Estimates, from a fitted model

Table. ML-estimated C_11 [GPa].
Cd3Cu2Te2Se3: 75
K3NiSb4F17: 45
LaMg21Ni4Au3: 90
Ho3Tl: 80
SbF5: 35
As23W4: 180
KCl0.35Br0.65: 37
Ag3HSe: 80
Se0.03Te0.97: 33
Cs5C19: 90
K2PdBr6: 22
Cu3Ni2P: 240
La3Er4PO13: 230
Cd3Fe2Si3O12: 260
Rb3LiCr2O8: 49
Zn0.99Mn0.01O2H2: 61